These calculated values have been blurred a little, so none is exact.

The value we adopt for the approximate r2SCAN+rVV10 work per unit area to separate the interface into two free surfaces of the Pnma NiSi(001)/I4_1/amd YSi2(103) interface is about 2.41 J/m2.
The approximate HSE prediction for the metastable triple donor level (+3/+2) below Ec of the H-vacancy pair (H_i–Va_O) in rutile (titanium(IV) oxide) (remark: sensitive to the host's soft mode; v_O–H_i(+3) may not be converged) is 0.0 eV.
For the binding energy Eb for Va_Ge^-4 + Va_O^+2 ⇌ (Va_Ge-Va_O)^-2 (> 0 is attractive) of an oxygen–germanium divacancy (Va_O–Va_Ge) in rutile germanium oxide (P4_2/mnm) (remark: v_Ge–v_O can rearrange into a lower defect; v_Ge(-4) may not be converged; v_Ge can rearrange into a lower defect), approximate r²SCAN yields about 4.6 eV.
For the binding energy Eb for neutral defects (> 0 is attractive) for the Mg-Ge pair (Mg_Ga–Ge_Ga) in beta-gallia (C2/m), the approximate HSE value is 4.04 eV.
The approximate r²SCAN data give the segregation energy from bulk Si for Na as an interstitial at the interface of Si0.5Ge0.5 on Si(111) (0.65×10¹⁴ per cm²) (remark: the alloy is an ordered stand-in) as about -0.23 eV.
The value we adopt for the approximate r2SCAN+rVV10 with HSE06 band edges φBp of a film of Pm-3m YAg(110) on Pnma SrV2O6(101) (remark: this method failed a lab check: a barrier's change between two metals on one substrate) is about 3.76 eV.
At the approximate r2SCAN with HSE06 band edges level, the φBp for a Re/ZnSe(110) Schottky contact (remark: this method failed a lab check: a barrier's change between two contacts on one III–V crystal; this method failed a lab check: a barrier's change between two nitrides or other such compounds on Si or Ge) is 1.56 eV.
The ΔEc (In0.5Ga0.5As relative to In0.6875Ga0.3125As) for the Ga0.3125In0.6875As–Ga0.5In0.5As heterointerface on InP(001), according to approximate HSE06+SOC, is 0.27 eV.
For the binding energy Eb for Hf_Si^-2 + O_N^-1 ⇌ (Hf_Si-O_N)^-3 (> 0 is attractive) for the O-Hf pair (O_N–Hf_Si) in beta-trisilicon tetranitride (remark: some electrons of Hf_Si(-2) may be the host's own; the host may rearrange around O_N(-1)), the approximate PBE0 value is 1.87 eV.
Entry for Ga on Si's site next to a vacancy of Si in 4H-SiC (P63mc) (remark: Ga_Si–v_Si can rearrange into a lower defect): approximate r²SCAN triple acceptor level (−2/−3) above Ev = 2.38 eV.
In approximate r²SCAN, the upper limit of the migration energy for three-dimensional diffusion associated with Si interstitial migration in hafnium dioxide (HfO2) (Pca2_1, polar orthorhombic, charge state +4) is 3.07 eV.
Entry for Mg migration by the vacancy mechanism in Y2O3 (Ia-3, bixbyite, on Y's site, paired with a vacancy of Y, charge -4) (remark: The guest and the vacancy have formal charges of one sign, so they may repel, and be kept together only by the definition): approximate HSE migration energy (Em) for three-dimensional transport = about 2.17 eV.
Within approximate r²SCAN, the partitioning energy (bulk In0.5Ga0.5As minus bulk InP) for Be_Ga or Be_In at the In0.5Ga0.5As/InP(001) interface (1.43 × 10¹⁴ atoms per square centimeter) comes to about -0.2 eV.
